Surrogate-model predictions

Q: What does ML-estimated r2SCAN+rVV10 give for cubic TiC(100) on top of cubic LaMg₂(110)?
A: The separation work is 2.1 J/m².

Task: estimate the ML-estimated r2SCAN+rVV10 result for trigonal Ti₃O(10-10) on top of hexagonal Nb₂AlC(0001).
Answer: separation work 4.09 J/m²

Q: What does ML-estimated r2SCAN+rVV10 give for the fluorite-type NiSi₂(110)/Fe(110) interface (remark: this method has passed no lab check, and failed one on pairs that react)?
A: The ideal work of separation (W_sep) is 3.75 J/m².

Task: estimate the ML-estimated r2SCAN+rVV10 result for the molybdenum disilicide-type WSi₂(110)/CuZn(110) interface (remark: this method has passed no lab check, and failed one on pairs that react).
Answer: ideal work of separation (W_sep) 2.93 J/m²